1L-SnO/CoSi2(111) by ML-r2SCAN+rVV10 with HSE06 band edges (remark: this method failed a lab check) => electron barrier 1.58 eV
1L-GeS/Ir(111) by ML-r2SCAN+rVV10 => unrelaxed work of separation 2.16 J/m²
CsLi2ScO3 (Ama2) by ML-HSE => estimated band gap 5.23 eV
Cd1 O6 Pu1 Sc1 (P-31c) by ML-r²SCAN => shear modulus 43.7 GPa